Estimated by a model fitted to DFT

With estimated hybrid DFT (HSE06), we obtain for B on C's site next to interstitial F in 4H-SiC in P63mc (remark: shallow levels aren't counted) a (2−/0) level relative to the valence band maximum of 2.07 eV.